(10-12)-oriented ordered Ta0.25Nb0.75C surface in No. 164 by ML-PBEsol => work function 3.9 eV